Machine-learning estimates, not calculations

Formula  Theory  Remark  Work of separation [J/m²]
cubic TmAu(110) on top of cubic Rb₂SnCl₆(110)  ML-estimated r²SCAN+rVV10  this method failed a lab check: work of separation  1.58
monoclinic Nb₂Se(001) on top of tetragonal TiAl(110)  ML-estimated r²SCAN+rVV10  -  1.71
Ta(110) on PtSi(111) (MnP structure)  ML-estimated r²SCAN+rVV10  this method has passed no lab check, and failed one on pairs that react  4
trigonal Ti₃O(0001) on top of cubic YMg(111)  ML-estimated r²SCAN+rVV10  -  2.94
film of Ni(001) on Zr-terminated orthorhombic perovskite-structured SrZrO₃(010)  ML-estimated r²SCAN+rVV10  this method failed a lab check: a work of adhesion's change between two substrates  1.75
film of Tl(0001) on K2NiF4-structured Sr₂TiO₄(001)  ML-estimated r²SCAN+rVV10  this method failed a lab check: a work of adhesion's change between two substrates  0.54
face-centered cubic Ni(100) on top of tetragonal BaTe₂(112)  ML-estimated r²SCAN+rVV10  this method failed a lab check: work of separation  1.78
B1 LiF(100) on top of orthorhombic CsS(010)  ML-estimated r²SCAN+rVV10  -  0.17
monoclinic Bi₂In₄S₉(100) on top of cubic BaO(100)  ML-estimated r²SCAN+rVV10  -  0.38
Fm-3m Pb(100) on Fm-3m Co2FeAl(111)  ML-estimated r²SCAN+rVV10  -  2.44
α-Th(111) on top of cubic YIr₂(110)  ML-estimated r²SCAN+rVV10  -  4.18
film of Ga(010) on rock salt-structured NbC(110)  ML-estimated r²SCAN+rVV10  this method has passed no lab check, and failed one on pairs that react  2.8
trigonal Co₂AlSi₂(11-20) on top of tetragonal Ga₂AsP(100) [zincblende (110)]  ML-estimated r²SCAN+rVV10  this method failed a lab check: work of separation  1.87
cubic K₂SnCl₆(100) on top of orthorhombic CaSO₄(010)  ML-estimated r²SCAN+rVV10  -  0.4
α-W(110) on top of orthorhombic InBr(010)  ML-estimated r²SCAN+rVV10  this method failed a lab check: work of separation  1
cubic YMg(100) on top of orthorhombic FeAl₃Si₂(001)  ML-estimated r²SCAN+rVV10  -  2.79
SiO₂(001) (P4₃2₁2) on top of pyrochlore La₂Sn₂O₇(100)  ML-estimated r²SCAN+rVV10  -  2.97
orthorhombic perovskite SrNbO₃(010) on top of orthorhombic Rb₂Se₃(010)  ML-estimated r²SCAN+rVV10  this method failed a lab check: work of separation  1.12
TaN(11-20) (P-62m) on top of rhombohedral Ti₈C₅(01-12)  ML-estimated r²SCAN+rVV10  -  2.95
I41md NbAs(103) on Pm-3m Ni3Ge(110)  ML-estimated r²SCAN+rVV10  -  3.34
monoclinic TaAs₂(20-1) on top of full-Heusler Co₂FeAl(110)  ML-estimated r²SCAN+rVV10  -  2.77
P6/mmm YSi2(10-10) on I4/mmm Th2N2Te(103)  ML-estimated r²SCAN+rVV10  this method failed a lab check: work of separation  1.08
PbFCl-type LaSF(001) on top of cubic AgCl(100)  ML-estimated r²SCAN+rVV10  -  0.88
Al(001) on Sr-ended SrHfO3(101) (orthorhombic perovskite structure)  ML-estimated r²SCAN+rVV10  this method failed a lab check: a work of adhesion's change between two substrates  1.08